Machine-learning estimates, not calculations

## Si, Na–H complex (Na$_\text{i}$–H$_\text{i}$)
surrogate DFT-HSE06 results
binding energy (positive if they attract) (H_i(+1) + Na_i(+1) → H_i–Na_i(+2)): -0.32 eV